Rough figures, taken from calculations and perturbed at random

monoclinic ZrO2, substitutional germanium on the zirconium site next to substitutional calcium on the zirconium site (GeZr–CaZr) by approximate HSE06 (remark: the host may rearrange around Ca_Zr–Ge_Zr(0)) => (0/2-) level relative to the valence band maximum 1.28 eV
wurtzite GaN (space group P6_3mc, No. 186), interstitial nitrogen next to substitutional scandium on the gallium site (N_{i}–Sc_{Ga}) by approximate HSE06 => (+/0) level relative to the valence band maximum 1.57 eV
diamond cubic Si (space group Fd-3m, No. 227), monovacancy next to a substitutional sulfur atom (VSi–SSi) by approximate HSE06 => (+/0) level relative to the valence band maximum 0.67 eV
HfO2 (space group Pca21), S migration by the vacancy mechanism, polar orthorhombic, on O's site, paired with a vacancy of O, charge 0 by approximate r2SCAN (remark: At the highest saddle the closed shell isn't the lowest electronic state) => ΔEm ([1 0 0] direction) 3.06 eV
sinoite (Si2N2O), hydrogen interstitial next to substitutional aluminum on the silicon site (H_{i}–Al_{Si}) by approximate HSE06 => binding energy (positive if bound) for (Al_{Si}-H_{i})[2-] from Al_{Si}[-] + H_{i}[-] -0.62 eV
wurtzite AlN (space group P63mc), C on N's site next to Zr on Al's site by approximate HSE06 (remark: C_N–Zr_Al(+4) may not be converged) => binding energy (positive if bound) for (C_{N}-Zr_{Al})[4+] from C_{N}[3+] + Zr_{Al}[+] -0.33 eV
bulk 2H-WSe2, Mo_{i} migration, q=+2, unpaired electrons: 4 by approximate r2SCAN (remark: r2SCAN's barrier changed by -0.13 eV from the smaller supercell to the larger, so it may not be converged in the cell's size) => migration barrier in the (0 0 1) plane 1.03 eV
C (space group Fd-3m, No. 227), substitutional boron atom next to a substitutional aluminum atom (BC–AlC) by approximate HSE06 => (+/0) level relative to the valence band maximum -0.02 eV
quartz (SiO2) (space group P3_221, No. 154), substitutional nitrogen on the oxygen site next to substitutional aluminum on the silicon site (NO–AlSi) by approximate HSE06 => binding energy (positive if bound) for (Al_{Si}-N_{O})[2-] from Al_{Si}[-] + N_{O}[-] -2.17 eV
α-Al2O3 (space group R-3c), Y on Al's site next to interstitial O by approximate HSE06 => binding energy (positive if bound) for (Y_{Al}-O_{i})[2+] from Y_{Al}[+] + O_{i}[+] 0.48 eV
cubic In2O3, substitutional germanium on the indium site next to substitutional carbon on the oxygen site (GeIn–CO) by approximate HSE06 (remark: the host may rearrange around C_O–Ge_In(+5); C_O–Ge_In(+5) may not be converged) => (5+/3+) level relative to the valence band maximum 2.01 eV
wurtzite BeO, vacancy-assisted diffusion of substitutional titanium on beryllium sites, q=0 by approximate HSE06 => migration barrier in the (0 0 1) plane 2.37 eV
molybdenite (MoS2) (space group P6_3/mmc, No. 194), hydrogen interstitial next to substitutional carbon on the sulfur site (H_{i}–C_{S}) by approximate HSE06 => binding energy (positive if bound) for neutral pair from neutral constituents 2.99 eV
tetragonal GeO2, substitutional silicon on the germanium site next to substitutional antimony on the germanium site (SiGe–SbGe) by approximate HSE06 => binding energy (positive if bound) for Fermi energy at the conduction band edge -0.04 eV
4H-SiC, substitutional magnesium on the silicon site next to substitutional gallium on the silicon site (MgSi–GaSi) by approximate HSE06 => binding energy (positive if bound) for neutral pair from neutral constituents 0.31 eV
wurtzite ZnO (space group P6_3mc, No. 186), substitutional magnesium on the zinc site next to substitutional fluorine on the oxygen site (MgZn–FO) by approximate HSE06 => binding energy (positive if bound) for (F_{O}-Mg_{Zn})[+] from F_{O}[+] + Mg_{Zn}[0] -0.05 eV
β-Ga2O3, substitutional germanium on the gallium site next to substitutional fluorine on the oxygen site (GeGa–FO) by approximate HSE06 => (2+/0) level relative to the valence band maximum 3.26 eV
beta-Si3N4, substitutional titanium on the silicon site next to substitutional boron on the silicon site (TiSi–BSi) by approximate HSE06 => (-/2-) level relative to the valence band maximum 3.86 eV
La2O3 (space group P-3m1), Y migration by the vacancy mechanism, hexagonal, on La's site, paired with a vacancy of La, charge -3 by approximate r2SCAN => migration barrier in the (0 0 1) plane 1.71 eV
MgO (space group Fm-3m), Cl migration by the interstitial mechanism, rock-salt, charge -1 by approximate HSE06 => migration barrier for 3D percolation 0.77 eV
zinc-blende ZnTe, vacancy-assisted diffusion of substitutional calcium on zinc sites, q=-2 by approximate HSE06 => migration barrier for 3D percolation 1.87 eV
GaSb-I, missing antimony atom next to a missing gallium atom (VSb–VGa) by approximate HSE06 (remark: v_Sb can rearrange into a lower defect) => binding energy (positive if bound) for (V_{Ga}-V_{Sb})[0] from V_{Ga}[-] + V_{Sb}[+] 1.54 eV
cubic Y2O3, substitutional zirconium on the yttrium site next to substitutional silicon on the yttrium site (ZrY–SiY) by approximate HSE06 => (3+/2+) level relative to the valence band maximum 0.6 eV